Neural-network predictions for real and hypothetical materials

We ran ML-r²SCAN on Mg5Pa2Ta (P-1) and found that its estimated band gap is 0.0 eV.
When In0.125Ga0.875P0.9375Sb0.0625/AlAs on Si0.75Ge0.25(001) is calculated with ML-HSE06 + spin-orbit coupling (remark: this method failed a lab check), the hole barrier from the first layer into the second is 0.2 eV.
We ran ML-r²SCAN on an amorphous SiO2–HfO2 dielectric stack incorporating a layer of Gd–Dy–O with cation fractions of 75% Gd and 25% Dy (remark: a learned potential made the glass; this method failed a lab check; the HfO2 is largely crystalline) and found that its threshold shift is -0.43 V.
We ran ML-r²SCAN on the Co2Cr3IrSe8(100) surface (P4332) and found that its work function is 5.2 eV.
We ran ML-r²SCAN on the (130) surface of BaTlScSe3 (Cmcm) and found that its ionization potential is 4.4 eV.
When amorphous Hf62Te38 oxynitride with 24% N is calculated with ML-r²SCAN+rVV10 (remark: a learned potential made the glass), the formation energy is -2.4 eV/atom.
When Tb3YN (Pm-3m) is calculated with ML-r²SCAN (remark: without LO-TO splitting), the highest zone-center phonon is 331 cm-1.
When the BaSrCuAgS3(010) surface (P1) is calculated with ML-r²SCAN, the ionization potential is 3.7 eV.